Estimated by a model fitted to DFT

HoMg(100) (Pm$\bar{3}$m) deposited on Gd$_3$GaO$_6$(110) (Cmc2$_1$); ML-r²SCAN+rVV10 (remark: this method failed a lab check: work of separation); work of separation (WoS) 2.03 J/m^2
InSb(111)A (F$\bar{4}$3m) deposited on Na$_3$Sb(0001) (P6$_3$/mmc); ML-r²SCAN+rVV10; work of separation (WoS) 0.71 J/m^2
CoGa(110) (Pm$\bar{3}$m) deposited on MoS$_2$(0001) (P6$_3$/mmc); ML-r²SCAN+rVV10 (remark: this method failed a lab check: work of separation); work of separation (WoS) 0.73 J/m^2
Na(110) (Im$\bar{3}$m) deposited on Cr$_3$C$_2$(100) (Pnma); ML-r²SCAN+rVV10; work of separation (WoS) 1.39 J/m^2
Ru$_2$Si(001) (Pnma) deposited on PtSn(10$\bar{1}$1) (P6$_3$/mmc); ML-r²SCAN+rVV10; work of separation (WoS) 3.24 J/m^2
P63/mmc Ti3Al(10-10) on Cmcm InPO4(001); ML-r²SCAN+rVV10 (remark: this method failed a lab check: work of separation); work of separation (WoS) 3.47 J/m^2
LaSn$_3$(100) (Pm$\bar{3}$m) deposited on CuS(0001) (P6$_3$/mmc); ML-r²SCAN+rVV10; work of separation (WoS) 2.07 J/m^2
SmRh(110) (Pm$\bar{3}$m) deposited on Be(0001) (P6$_3$/mmc); ML-r²SCAN+rVV10; work of separation (WoS) 2.84 J/m^2
Mg(10$\bar{1}$1) (P6$_3$/mmc) deposited on Ni$_2$B(101) (I4/mcm); ML-r²SCAN+rVV10; work of separation (WoS) 2.98 J/m^2
VIr$_3$(110) (Pm$\bar{3}$m) deposited on SnO$_2$(110) (P4$_2$/mnm); ML-r²SCAN+rVV10 (remark: this method failed a lab check: work of separation); work of separation (WoS) 1.98 J/m^2
I4/mmm Pt2Si(100) on P213 ZrOS(110); ML-r²SCAN+rVV10 (remark: this method failed a lab check: work of separation); work of separation (WoS) 1.6 J/m^2
P63mc InN(10-10) on Fm-3m CaS(100); ML-r²SCAN+rVV10; work of separation (WoS) 0.93 J/m^2
BaZrO$_3$(110) (Pm$\bar{3}$m) deposited on SrBi$_2$O$_4$(100) (C2/m); ML-r²SCAN+rVV10; work of separation (WoS) 0.72 J/m^2
Fm-3m TiN(100) on Pm-3m MgPd(110); ML-r²SCAN+rVV10; work of separation (WoS) 1.73 J/m^2
Be(0001)/B$_2$O$_3$(01$\bar{1}$1) stack; ML-r²SCAN+rVV10 (remark: this method failed a lab check: a work of adhesion's change between two substrates); interfacial cleavage energy 0.19 J/m^2
CaZnF$_4$(112) (I4$_1$/a) deposited on TlBiS$_2$(0001) (R$\bar{3}$m); ML-r²SCAN+rVV10; work of separation (WoS) 0.27 J/m^2